Q: What does ML-r²SCAN give for H-doped Co at 550 K?
A: The intergranular segregation free energy is -0.22 eV.

Q: What does ML-r²SCAN give for Cl-doped Au at 700 K?
A: The intergranular segregation free energy is -0.52 eV.

Q: What does ML-r²SCAN give for Tl-doped Co at 450 K?
A: The intergranular segregation free energy is -0.94 eV.

Q: What does ML-r²SCAN give for K-doped Ni at 600 K?
A: The intergranular segregation free energy is -2.01 eV.

Q: What does ML-r²SCAN give for Cl-doped Al at 800 K?
A: The intergranular segregation free energy is -1.39 eV.

Q: What does ML-r²SCAN give for Al-doped Pd at 650 K?
A: The intergranular segregation free energy is -0.17 eV.

Q: What does ML-r²SCAN give for Ti-doped Mo at 600 K?
A: The intergranular segregation free energy is -0.10 eV.

Task: estimate the ML-r²SCAN result for Y in Ag at 600 K.
Answer: intergranular segregation free energy -0.40 eV

Q: What does ML-r²SCAN give for H-doped Cu at 800 K?
A: The intergranular segregation free energy is -0.20 eV.

Task: estimate the ML-r²SCAN result for Mg in W at 450 K.
Answer: intergranular segregation free energy -0.82 eV

Q: What does ML-r²SCAN give for C-doped Ni at 800 K?
A: The intergranular segregation free energy is -0.80 eV.

Q: What does ML-r²SCAN give for Bi in Cu at 400 K?
A: The intergranular segregation free energy is -1.05 eV.

Task: estimate the ML-r²SCAN result for Sn-doped Mo at 500 K.
Answer: intergranular segregation free energy -0.94 eV

Q: What does ML-r²SCAN give for Y-doped Ti at 700 K?
A: The intergranular segregation free energy is -0.26 eV.

Task: estimate the ML-r²SCAN result for K-doped Ru at 900 K.
Answer: intergranular segregation free energy -1.68 eV

Q: What does ML-r²SCAN give for Hf-doped Pt at 850 K?
A: The intergranular segregation free energy is -0.02 eV.

Q: What does ML-r²SCAN give for Ti-doped Ru at 800 K?
A: The intergranular segregation free energy is -0.28 eV.

Task: estimate the ML-r²SCAN result for Ga-doped Cu at 700 K.
Answer: intergranular segregation free energy -0.22 eV

Q: What does ML-r²SCAN give for H-doped Ni at 900 K?
A: The intergranular segregation free energy is -0.26 eV.

Q: What does ML-r²SCAN give for Os-doped W at 500 K?
A: The intergranular segregation free energy is -1.25 eV.

Task: estimate the ML-r²SCAN result for Fe-doped Ti at 900 K.
Answer: intergranular segregation free energy -0.38 eV

Task: estimate the ML-r²SCAN result for Sn-doped Cu at 800 K.
Answer: intergranular segregation free energy -0.60 eV

Q: What does ML-r²SCAN give for N-doped Ru at 900 K?
A: The intergranular segregation free energy is -1.08 eV.

Task: estimate the ML-r²SCAN result for Cr in Ag at 600 K.
Answer: intergranular segregation free energy -0.04 eV

Q: What does ML-r²SCAN give for Ti-doped Ni at 600 K?
A: The intergranular segregation free energy is -0.40 eV.

Q: What does ML-r²SCAN give for Cr in Ta at 900 K?
A: The intergranular segregation free energy is -0.61 eV.

Q: What does ML-r²SCAN give for Zr-doped Ti at 600 K?
A: The intergranular segregation free energy is -0.16 eV.

Task: estimate the ML-r²SCAN result for Pd in hcp Co at 600 K.
Answer: intergranular segregation free energy -0.26 eV

Task: estimate the ML-r²SCAN result for Sc-doped Cu at 550 K.
Answer: intergranular segregation free energy -0.83 eV

Q: What does ML-r²SCAN give for Pt-doped Ti at 450 K?
A: The intergranular segregation free energy is -0.43 eV.

Task: estimate the ML-r²SCAN result for N-doped Al at 750 K.
Answer: intergranular segregation free energy -0.33 eV

Task: estimate the ML-r²SCAN result for Ba in Cu at 450 K.
Answer: intergranular segregation free energy -2.33 eV